Machine-learning estimates for materials that may not exist

- Ag3YBaSe3S (C2/m): ML-DFT (r2SCAN) static dielectric constant 16.6
- Ba0.5Sr0.5Hf0.25Sn0.75O3/KTaO3 interface, coherently strained to (001)-oriented K0.5Ag0.5NbO3: an ML model of a dielectric-dependent hybrid + spin-orbit coupling (remark: this method failed a lab check) valence band step from KTaO3 to Ba0.5Sr0.5Hf0.25Sn0.75O3 -0.30 eV
- P-3m1 TiSe2(0001) on Fm-3m TaC(100): ML-r²SCAN+rVV10 (remark: this method failed a lab check) ideal work of separation 0.95 J m⁻²
- Pd(001) on top of Li-ended LiAlO2(101): ML-r²SCAN+rVV10 with HSE06 band edges barrier height ΦBn 3.20 eV
- In0.6875Al0.3125P/AlAs interface, coherently strained to (001)-oriented GaSb: ML-HSE06 + spin-orbit coupling (remark: this method failed a lab check) conduction band step from In0.6875Al0.3125P to AlAs -0.02 eV
- BiMg2I (I-42d): ML-r²SCAN+rVV10 formation energy from the elements -0.53 eV/atom
- P3121 GeO2(10-10) on R3m MoS2(0001): ML-r²SCAN+rVV10 (remark: this method failed a lab check) ideal work of separation 0.31 J m⁻²
- ordered In0.5Ga0.5N (I-42d), carbon at the nitrogen position: ML-hybrid DFT (HSE06) (remark: further charges may be stable) (0/+) CTL above the VBM 0.34 eV